Estimated by a model fitted to DFT

Crystal; Theory; Remark; W_sep [J m-2]
Na (100)/Zn2SnO4 (001) [spinel (100)] interface; estimated r²SCAN+rVV10; this method failed a lab check: work of separation; 1.39
Pb2O3 (100)/CaH2 (011) interface; estimated r²SCAN+rVV10; -; 1.23
Cmce CoGe2(110) on I-42d AgAlS2(101); estimated r²SCAN+rVV10; this method failed a lab check: work of separation; 1.51
PdGe (111)/Tc (10-10) interface; estimated r²SCAN+rVV10; -; 3.77
Ag3Sn (100)/Ti2AlN (0001) interface; estimated r²SCAN+rVV10; -; 3.65
C2/m TaSb2(001) on Pnma SrH2(100); estimated r²SCAN+rVV10; this method failed a lab check: work of separation; 1.97
LiGa (111)/Ag3AsS4 (010) interface; estimated r²SCAN+rVV10; this method failed a lab check: work of separation; 1.53
YF3 (010)/AgInSe2 (101) interface; estimated r²SCAN+rVV10; -; 0.37
Si2CN4 (100)/La2SiO5 (010) interface; estimated r²SCAN+rVV10; -; 1.53
ZrTe (10-11)/CaH2 (100) interface; estimated r²SCAN+rVV10; this method failed a lab check: work of separation; 1.72
AlTi4N3 (0001)/NbSe2 (0001) interface; estimated r²SCAN+rVV10; -; 3.1
NbC (100)/tetragonal YSi2 (001) interface; estimated r²SCAN+rVV10; -; 1.34
LaS (100)/Pt (100) interface; estimated r²SCAN+rVV10; -; 3.27
PtAl (111)/Ca3SiO (110) interface; estimated r²SCAN+rVV10; this method failed a lab check: work of separation; 2.29
TiAl (101) on a K-terminated KMgF3 (001) (cubic perovskite type) substrate; estimated r²SCAN+rVV10; this method failed a lab check: a work of adhesion's change between two substrates; 0.36
Fd-3m LaMg2(110) on P63/mmc Tb(0001); estimated r²SCAN+rVV10; -; 2.09